Estimated by a model fitted to DFT

With ML-estimated r2SCAN+rVV10, we obtain for C49 ZrSi2(021) covered by tetragonal NbPd3(101) an ideal work of separation (W_sep) of 3.95 J/m^2.

With ML-estimated r2SCAN+rVV10, we obtain for the Sr(001)/Nb2C(01−12) interface (remark: this method has passed no lab check, and failed one on pairs that react) a separation work of 1.48 J/m^2.

Calculations on R-3m AgScO2(01-12) on P4/nmm NdSF(001) with ML-estimated r2SCAN+rVV10 yield an ideal work of separation (W_sep) of 0.87 J/m^2.

Calculations on tetragonal Bi2O2Te(103) covered by hexagonal Be(0001) with ML-estimated r2SCAN+rVV10 (remark: this method failed a lab check: work of separation) yield an ideal work of separation (W_sep) of 1.6 J/m^2.

With ML-estimated r2SCAN+rVV10, we obtain for the Tl(0001)/B-terminated MgB2(10−14) interface (remark: this method has passed no lab check, and failed one on pairs that react) a separation work of 1.13 J/m^2.

Calculations on tetragonal ZnP2(001) covered by orthorhombic LaBO3(101) with ML-estimated r2SCAN+rVV10 yield an ideal work of separation (W_sep) of 0.96 J/m^2.

With ML-estimated r2SCAN+rVV10, we obtain for cubic SrO(100) covered by tetragonal TiAl3(001) (remark: this method failed a lab check: work of separation) an ideal work of separation (W_sep) of 1.5 J/m^2.

Calculations on Ca(001) on HfO2(001) (baddeleyite structure) with ML-estimated r2SCAN+rVV10 (remark: this method failed a lab check: a work of adhesion's change between two substrates) yield a separation work of 1.76 J/m^2.

Calculations on P4/mbm Hf3Si2(110) on R-3m PdCoO2(01-12) with ML-estimated r2SCAN+rVV10 yield an ideal work of separation (W_sep) of 4.05 J/m^2.

Calculations on the Hf(0001)/B-terminated TiB2(0001) interface with ML-estimated r2SCAN+rVV10 (remark: this method has passed no lab check, and failed one on pairs that react) yield a separation work of 7.87 J/m^2.

With ML-estimated r2SCAN+rVV10, we obtain for the CuAu(101)/SrSnO3(001) interface (remark: this method failed a lab check: a work of adhesion's change between two substrates) a separation work of 1.26 J/m^2.

With ML-estimated r2SCAN+rVV10, we obtain for body-centered cubic Li(111) covered by hexagonal YSi2(10-10) an ideal work of separation (W_sep) of 1.95 J/m^2.

With ML-estimated r2SCAN+rVV10, we obtain for cubic CaS(100) covered by tetragonal Ca2ZnN2(001) an ideal work of separation (W_sep) of 0.53 J/m^2.

Calculations on cubic ZnTe(100) covered by cubic YPd3(100) with ML-estimated r2SCAN+rVV10 (remark: this method failed a lab check: work of separation) yield an ideal work of separation (W_sep) of 1.57 J/m^2.

With ML-estimated r2SCAN+rVV10, we obtain for L12 ThRh3(100) covered by pyrite-type PdAs2(100) an ideal work of separation (W_sep) of 4.03 J/m^2.

Calculations on cubic CaTe(100) covered by monoclinic Ni3Sn4(001) with ML-estimated r2SCAN+rVV10 (remark: this method failed a lab check: work of separation) yield an ideal work of separation (W_sep) of 0.67 J/m^2.